Surrogate-model predictions

crystal, symmetry, case, method, result
bixbyite Sc2O3, -, Ni on Sc's site next to W on Sc's site, surrogate HSE06, reaction energy gain for Ni_Sc(-1) + W_Sc(+3) → Ni_Sc–W_Sc(+2) 1.13 eV
C, Fd-3m, substitutional Br on the C sublattice paired with Si substituting for C, ML-HSE06, energy gain upon Br_C(+1) + Si_C(0) → Br_C–Si_C(+1) -0.15 eV
tungstenite (WS2), P63/mmc, nearest-neighbor pair of interstitial Mn and Ge in place of one W atom, estimated HSE06, binding energy (positive if they attract) (between neutral defects) 3.28 eV
BN, F-43m, 1NN complex of Cl at an interstitial site with Be substituting for B, surrogate HSE06, binding energy of the neutral pair 5.36 eV
β-Si3N4, P63/m, Ca on Si's site next to interstitial Fe, surrogate HSE06, association energy for Ca_Si(0) + Fe_i(+2) → Ca_Si–Fe_i(+2) 2.31 eV
zinc-blende GaAs, -, F substituting for As adjacent to C on the As sublattice, ML-predicted HSE06, binding energy (positive if they attract) (Fermi level at the conduction band's bottom) 0.11 eV
β-Ga2O3, C2/m, complex of the gallium vacancy and a gallium vacancy, surrogate HSE06, defect-pair binding energy for v_Ga(-2) + v_Ga(-1) → v_Ga–v_Ga(-3) 0.19 eV
rutile GeO2, P42/mnm, first-neighbour pair formed by the Si_O substitutional defect and Ni at an interstitial site, ML-estimated HSE06, binding energy at E_F = the conduction band's bottom 1.14 eV
wurtzite GaN, -, Ge_Ga substitutional defect next to one N atom in place of a host Ga atom, surrogate HSE06, association energy for Ge_Ga(+1) + N_Ga(+2) → Ge_Ga–N_Ga(+3) -0.77 eV
cubic BAs, -, P at a site normally held by B in the first coordination shell of F substituting for As, ML-estimated HSE06, "complex binding energy, F_As(-1) + P_B(0) → F_As–P_B(-1) 2.91 eV"
zincite (ZnO), -, nearest-neighbour pair of Al occupying one Zn site and the Nb_Zn substitutional defect, surrogate HSE06, binding energy (positive if they attract) (Al_Zn(+1) + Nb_Zn(+3) → Al_Zn–Nb_Zn(+4)) -1.25 eV
diamond cubic Si, Fd-3m, vacancy paired with a vanadium interstitial, estimated HSE06, Eb for neutral pair from neutral constituents (energy released on pairing) 3.05 eV
CaF2, Fm-3m, interstitial K beside O in place of one F atom, estimated HSE06, binding energy (positive if they attract) (Fermi level at the conduction band's bottom) 0.5 eV
InGaZnO4, P2/m, "Be on the In site paired with Zn at an In site, an ordered alloy", surrogate HSE06, pair binding energy for a Fermi level at the conduction band's bottom -0.31 eV
polar orthorhombic HfO2, Pca21, complex of a Na_Hf substitution and Ta at a Hf site, ML-predicted HSE06, Fermi-level-dependent binding energy at the conduction band's bottom -1.64 eV
hexagonal La2O3, -, O atom occupying a La site paired with a W atom occupying a La site, ML-HSE06, binding energy of the pair in charge state -5 1.31 eV